# Values estimated by a neural network

Calculations on Sm2O2S (space group P-3m1) with ML-DFT-r2SCAN yield a hole polaron binding of 136 meV. With ML-DFT-r2SCAN, we obtain for NbCu3TeSe3 (space group R3m, #160) a hole polaron binding of 2.38 meV. Calculations on molybdenum diphosphide (space group P-6m2, #187) with ML-DFT-r2SCAN yield a hole polaron binding of 0.94 meV. Calculations on BeGa2Te4 (space group I-4) with ML-DFT-r2SCAN yield a hole polaron binding of 9.4 meV. Calculations on Mg2SnSiAs4 (space group I-4) with ML-r2SCAN+rVV10 and r2SCAN yield a hole polaron binding of 10.7 meV. Calculations on ordered CdTe0.75S0.25 (space group P21, #4) with ML-r2SCAN+rVV10 and r2SCAN yield a hole polaron binding of 19.0 meV. With ML-DFT-r2SCAN, we obtain for SnBi8Ge5O24 (space group I-4, #82) a hole polaron binding of 253 meV. With ML-DFT-r2SCAN, we obtain for Bi3Tm2YO9 (space group R-3, #148) a hole polaron binding of 266 meV. Calculations on Pt2MnTi2SrO10 (space group R-3m, #166) with ML-DFT-r2SCAN yield a hole polaron binding of 148 meV. With ML-DFT-r2SCAN, we obtain for Y6Hf2Zr4O21 (space group C2/m) a hole polaron binding of 306 meV. Calculations on YKP2S6 (space group P-1, #2) with ML-DFT-r2SCAN yield a hole polaron binding of 87 meV. Calculations on Nb5NaRb4O15 (space group Pm, #6) with ML-DFT-r2SCAN yield a hole polaron binding of 344 meV. With ML-DFT-r2SCAN, we obtain for Sn16Pt16S15 (space group R3, #146) a hole polaron binding of 7.1 meV. With ML-DFT-r2SCAN, we obtain for LaFeN2 (space group I-42d, #122) a hole polaron binding of 66 meV. With ML-r2SCAN+rVV10 and r2SCAN, we obtain for In5Ba2As5 (space group Pnma, #62) a hole polaron binding of 13.3 meV. Calculations on Hg2CaP2 (space group P-3m1, #164) with ML-DFT-r2SCAN yield a hole polaron binding of 13.6 meV.